InAlP₂(001)–ScCu interface by ML-r²SCAN with HSE06 band edges (remark: this method failed a lab check) => electron barrier 0.8 eV
InP(110)–ZrGa₂ interface by ML-r²SCAN with HSE06 band edges (remark: this method failed a lab check) => electron barrier 0.2 eV
PdSb on Ge(001) by ML-r²SCAN with HSE06 band edges (remark: this method failed a lab check) => electron barrier 0.6 eV
Hf2Au on Si(001), with segregated Sr by ML-r²SCAN with HSE06 band edges (remark: this method failed a lab check) => electron barrier 0.2 eV
β-Ga₂O₃(2̄01)–Lu₃Si₅ interface by ML-r²SCAN with HSE06 band edges (remark: this method failed a lab check) => electron barrier -0.4 eV
GaN(0001̄)–VRh₃ interface by ML-r²SCAN with HSE06 band edges (remark: this method failed a lab check) => electron barrier 1.1 eV
Si(111)–HfPd₃ interface by ML-r²SCAN with HSE06 band edges (remark: this method failed a lab check) => electron barrier 0.6 eV
Si(100)–VIr interface, with interfacial Pt by ML-r²SCAN with HSE06 band edges (remark: this method failed a lab check) => electron barrier 0.7 eV
PdCu on GaAs(001) by ML-r²SCAN with HSE06 band edges (remark: this method failed a lab check) => electron barrier 0.7 eV
Si(111)–WN interface, with interfacial Ga by ML-r²SCAN with HSE06 band edges (remark: this method failed a lab check) => electron barrier 0.4 eV
InP(100)–NiZn interface by ML-r²SCAN with HSE06 band edges (remark: this method failed a lab check) => electron barrier 0.3 eV
GaN(0001̄)–CoSn₂ interface by ML-r²SCAN with HSE06 band edges (remark: this method failed a lab check) => electron barrier 1.6 eV
GaN(0001̄)–ZrW₂ interface by ML-r²SCAN with HSE06 band edges (remark: this method failed a lab check) => electron barrier 0.4 eV
MgRh on AlN(000-1) by ML-r²SCAN with HSE06 band edges (remark: this method failed a lab check) => electron barrier 2.8 eV
GaAs(100)–Zr₅Te₄ interface by ML-r²SCAN with HSE06 band edges (remark: this method failed a lab check) => electron barrier 0.6 eV
Be4B on Si(001) by ML-r²SCAN with HSE06 band edges (remark: this method failed a lab check) => electron barrier 0.4 eV
TiCu on ZnO(000-1) by ML-r²SCAN with HSE06 band edges (remark: this method failed a lab check) => electron barrier 0.0 eV
4H-SiC(0001̄)–Nb₃Ge interface by ML-r²SCAN with HSE06 band edges (remark: this method failed a lab check) => electron barrier 1.4 eV
ScSn2 on GaN(10-10) by ML-r²SCAN with HSE06 band edges (remark: this method failed a lab check) => electron barrier 0.6 eV
Si(100)–ScIr interface, with interfacial La by ML-r²SCAN with HSE06 band edges (remark: this method failed a lab check) => electron barrier 0.2 eV
Ge(110)–Er₅Ga₃ interface by ML-r²SCAN with HSE06 band edges (remark: this method failed a lab check; 4f levels left out) => electron barrier 0.5 eV
H-terminated diamond(111)–HfRh₃ interface by ML-r²SCAN with HSE06 band edges (remark: this method failed a lab check) => electron barrier 4.4 eV
ZnS(110)–ErS interface by ML-r²SCAN with HSE06 band edges (remark: this method failed a lab check; 4f levels left out) => electron barrier 1.0 eV
InGaAs₂(001)–TiFe₂ interface by ML-r²SCAN with HSE06 band edges (remark: this method failed a lab check) => electron barrier -0.1 eV
AlN(0001)–YB₁₂ interface by ML-r²SCAN with HSE06 band edges (remark: this method failed a lab check) => electron barrier 2.9 eV
ZnO(101̄0)–ScP interface by ML-r²SCAN with HSE06 band edges (remark: this method failed a lab check) => electron barrier -0.1 eV
Ni3Sb on AlGaN2(0001) by ML-r²SCAN with HSE06 band edges (remark: this method failed a lab check) => electron barrier 1.5 eV
AlN(0001)–MgAg interface by ML-r²SCAN with HSE06 band edges (remark: this method failed a lab check) => electron barrier 2.5 eV
CdTe(110)–Mo₅Si₃ interface by ML-r²SCAN with HSE06 band edges (remark: this method failed a lab check) => electron barrier 0.1 eV
O-terminated diamond(100)–Zr₃Fe interface by ML-r²SCAN with HSE06 band edges (remark: this method failed a lab check) => electron barrier 3.2 eV
NiSi2 on GaN(0001) by ML-r²SCAN with HSE06 band edges (remark: this method failed a lab check) => electron barrier 0.5 eV
SiGe(110)–TiS interface by ML-r²SCAN with HSE06 band edges (remark: this method failed a lab check) => electron barrier 0.7 eV